Surrogate-model predictions for materials that may not exist (not calculations):

Q: What does ML-r²SCAN+rVV10 give for amorphous antimony-tellurium (68 at.% Sb and 32 at.% Te) (remark: a learned potential made the glass)?
A: The average bond length is 2.906 Å.

Q: What does ML-r²SCAN+rVV10 give for amorphous germanium-tellurium-selenium (2 at.% Ge, 61 at.% Te and 37 at.% Se) (remark: a learned potential made the glass)?
A: The average bond length is 2.667 Å.

Task: estimate the ML-r²SCAN+rVV10 result for amorphous carbon-sulfur-hydrogen (31 at.% C, 38 at.% S and 31 at.% H, ρ = 1.929 g/cm³) (remark: a learned potential made the glass).
Answer: average bond length 1.854 Å

Q: What does ML-r²SCAN give for tungsten-copper-boron amorphous alloy (79 at.% W, 16 at.% Cu and 5 at.% B) (remark: a learned potential made the glass)?
A: The average bond length is 2.800 Å.

Q: What does ML-r²SCAN+rVV10 give for a-Y22.8Hf16.5O47.3N13.3 (remark: a learned potential made the glass)?
A: The average bond length is 2.229 Å.

Q: What does ML-r²SCAN+rVV10 give for amorphous arsenic-phosphorus-selenium (33 at.% As, 8 at.% P and 59 at.% Se) (remark: a learned potential made the glass)?
A: The average bond length is 2.400 Å.

Q: What does ML-r²SCAN+rVV10 give for tantalum-germanium amorphous alloy (74 at.% Ta and 26 at.% Ge) (remark: a learned potential made the glass)?
A: The average bond length is 2.906 Å.

Q: What does ML-r²SCAN+rVV10 give for amorphous W39Al39Ti22 oxide (remark: a learned potential made the glass)?
A: The average bond length is 1.834 Å.

Task: estimate the ML-r²SCAN+rVV10 result for a-Zn-Sr-Ga-O (cation ratio Zn:Sr:Ga = 59:24:17) (remark: a learned potential made the glass).
Answer: average bond length 2.145 Å

Task: estimate the ML-r²SCAN+rVV10 result for amorphous germanium-arsenic-tellurium (31 at.% Ge, 38 at.% As and 31 at.% Te) (remark: a learned potential made the glass).
Answer: average bond length 2.567 Å

Q: What does ML-r²SCAN give for cobalt-indium amorphous alloy (88 at.% Co and 12 at.% In) (remark: a learned potential made the glass)?
A: The average bond length is 2.565 Å.

Q: What does ML-r²SCAN+rVV10 give for amorphous Sb23As8Se54S15 (remark: a learned potential made the glass)?
A: The average bond length is 2.521 Å.